This document contains no calculations or measurements, only machine-learned estimates of what each named method would give. Some random noise has been added.

For interstitial Li at the junction of VN (rock salt) and Si(110) (remark: an idealized interface), we find the ML-estimated r2SCAN segregation energy per atom (most stable interface position minus a position inside the semiconductor) to be -0.6 eV.
In the ML-estimated HSE06 description of SnO (P4/nmm) containing B substituting for Sn and the Ga-on-Sn substitution as nearest neighbours, the binding energy (neutral pair relative to its separate neutral parts, positive if bound) is about 0.45 eV.
The entry for the Bi-on-In substitution and Se substituting for P in adjacent positions in the zinc-blende InP lattice records the ML-estimated HSE06 pair binding energy (energy of the isolated neutral defects minus that of the neutral pair) as 0.44 eV.
In this work, the segregation energy (negative when the best interface site is more stable than a site inside the semiconductor) for a single Li interstitial at the junction of Zr2Cu (relaxed from COD 1524981) and Si(111) (remark: an idealized interface) at the ML-estimated r2SCAN level is -0.60 eV.
System: an overlayer of Al(001) on rock salt-type MgO(001) with 10.1 atoms/nm² of S at the buried interface (remark: not checked against measurements); functional: ML-estimated r2SCAN; relaxed film-substrate work of separation: 0.0 J/m2.
The predicted separation energy per unit area (after relaxation, impurity kept on the side that minimizes the energy) for a layer of RuAl(110) on a substrate of W2C(101) (ζ-Fe2N structure) with O impurities at 4.7e14 cm⁻² sandwiched between them (remark: not checked against measurements), using ML-estimated r2SCAN, is 1.8 J/m2.
For the pair dissociation energy (energy needed to split the neutral pair into isolated neutral defects) of substitutional Sc on the Ge site and a single vanadium interstitial side by side in GeO2 (P42/mnm), ML-estimated HSE06 yields 3.8 eV.
Based on ML-estimated r2SCAN, the segregation energy per dopant atom for interstitial Zr where Er3Si5 meets Ge(001) (remark: an idealized interface) is estimated at -1.72 eV.
The predicted neutral-pair binding energy for Cd on the In sublattice and the Cr_In substitutional defect in adjacent positions in the In0.5Ga0.5As, with In and Ga in alternate (001) planes (the real alloy is mostly random) lattice, using ML-estimated HSE06, is 0.2 eV.
The ML-estimated r2SCAN data give the relaxed interfacial work of separation for a layer of Au(001) on a substrate of anti-CdI2-type Nb2C(01-12) with an amount of Mg equivalent to 1/4 ML sandwiched between them (remark: not checked against measurements) as 2.8 J/m2.
The ML-estimated r2SCAN+rVV10 prediction for the work of separation after relaxation of the interface between Pd(001) and C-ended WC(0001) (tungsten carbide structure) containing B at an areal density of 9.1 nm^-2 (remark: this method has passed no lab check, and failed one on pairs that react) is 2.4 J/m2.
Entry for 4H-SiC with Ge occupying one Si site sitting right next to the Te_C substitutional defect: ML-estimated HSE06 pair binding energy (neutral charge states, negative if unbound) = about 0.9 eV.
In ML-estimated HSE06, the binding energy associated with the defect formed when a vacancy left by a missing W atom captures an adsorbed H atom in monolayer WSe2 (remark: all defects neutral) is about 1.7 eV.
Modelling the In(101)/ZnO(10-10) (wurtzite structure) interface after the addition of 2.6e14 atoms/cm² of O (remark: not checked against measurements) with ML-estimated r2SCAN, one finds that the work of adhesion (energy per area to part the interface into relaxed surfaces, leaving the impurity where the energy is lower) is about 0.8 J/m2.
Property: bulk-to-interface transfer energy (dopant energy at the best interface site minus that in the semiconductor); system: an extra Fe atom between lattice sites at the boundary between Ge(001) and a film of Ni2Si (remark: an idealized interface); ML-estimated r2SCAN value: -2.6 eV.
